Output of a DFT surrogate for real and hypothetical materials

According to ML-r²SCAN with HSE06's shift, amorphous Zn–W–Lu–Sn–O (16.5 at.% Zn, 7.5 at.% W, 7.5 at.% Lu, 6 at.% Sn and 62.4 at.% O) (remark: a learned potential made the glass; this method failed a lab check) has a predicted Tauc gap of 3.80 eV.
According to ML-HSE06 hybrid DFT, a (110)-oriented surface of Rh2UO6 (P42/mnm) (from the bulk band edges) has an ionization potential of 6.87 eV.
At the ML model of a dielectric-dependent hybrid with spin–orbit coupling level, the BaSn0.75Ti0.25O3/BiInO3 heterojunction, strained to PbZrO3 (001) (remark: this method failed a lab check) shows an electron barrier from the first layer into the second of 0.25 eV.
According to ML-DD-r²SCANH with spin-orbit coupling, Al13AsP10Se3 (P3) has a predicted band gap of 2.70 eV.
According to ML-evGW0, Hf2OP2 (Cmc21) has a predicted band gap of 1.01 eV.
According to an ML model of a learned potential, amorphous Si–Sc–Al–O (25.5 at.% Si, 4.9 at.% Sc, 4.5 at.% Al and 65.1 at.% O) has a density of 2.40 g/cm³.
At the ML-r²SCAN+rVV10 level, cubic ScPt(111) on cubic TiC(100) (remark: this method failed a lab check) shows a work of separation of 2.60 J/m².
According to ML-r²SCAN+rVV10 with HSE06 band edges, the monoclinic Sb2AsS2(20-1)/rhombohedral AlF3(10-11) heterointerface has a valence offset (film less substrate) of 7.04 eV.